These calculated values have been blurred a little, so none is exact

{"compound": "HfO2", "space_group": "#29", "system": "fluorine dopant on an oxygen site neighboring a magnesium dopant on a hafnium site (F_O–Mg_Hf)", "method": "approximate DFT-HSE06", "association energy (isolated defects minus complex) for EF at the CBM [eV]": 0.26}